SiO$_2$(100) [I$\bar{4}$2d]/D03 Fe$_3$Si(110) | ML-r2SCAN+rVV10 (remark: this method failed a lab check) | work of separation 2.41 J m-2
hexagonal Co(0001)/trigonal Nd$_2$O$_2$S(0001) | ML-r2SCAN+rVV10 (remark: this method failed a lab check) | work of separation 1.37 J m-2
tetragonal SnO$_2$(100)/rhombohedral NiBr$_2$(0001) | ML-r2SCAN+rVV10 (remark: this method failed a lab check) | work of separation 0.23 J m-2
cubic TiRu(111)/cubic Fe(110), coincidence cell 2 | ML-r2SCAN+rVV10 (remark: this method failed a lab check) | work of separation 4.72 J m-2